Neural-network predictions for possibly hypothetical materials (not first-principles results).

crystal & symmetry & theory & rigidity modulus [GPa] \\
\hline
InGa3Sb4 & P-43m & ML-DFT-r2SCAN & 30.6 \\
Ag3Ga2P3 & #143 & ML-r2SCAN+rVV10 & 31.4 \\
Sr7Ru15Au2O33 & #109 & ML-DFT-r2SCAN & 51 \\
Sc3SbH12N4F24 & #40 & ML-r2SCAN+rVV10 & 13.8 \\
YMg2Rh9 & #166 & ML-DFT-r2SCAN & 64 \\
La2YScS6 & P21/c & ML-r2SCAN+rVV10 & 34.2 \\
CsHf11Sb3 & #164 & ML-DFT-r2SCAN & 25.5 \\
ScHf44B90 & Cmmm & ML-DFT-r2SCAN & 232 \\
Mg2Ga2Se3S2 & P-1 & ML-r2SCAN+rVV10 & 22.9 \\
Hg2YF7 & #15 & ML-DFT-r2SCAN & 27.1 \\
Ba2Sr3AgGe12Rh8 & #25 & ML-DFT-r2SCAN & 35.5 \\
AlMg8Sb & #44 & ML-r2SCAN+rVV10 & 21.2 \\
SrLaPd2As2 & #164 & ML-DFT-r2SCAN & 36.8 \\
Ca5Mn2O8 & #114 & ML-r2SCAN+U & 67 \\
Cs2NaTa3TcTe6 & #166 & ML-r2SCAN+rVV10 & 20.4 \\
AcSbO3 & #62 & ML-r2SCAN+U & 32.3 \\